SrAlCH in P3m1 / ML-r²SCAN / first-order pressure coefficient of the electronic gap: 8 meV/GPa